Properties predicted by machine learning for known or invented materials.

[ML-DFT (r2SCAN)] tetragonal Sn3V2Mn (P4/mmm): optical absorption per unit volume of a small spherical particle in water between 700 and 1350 nm = 4.37 μm²/μm³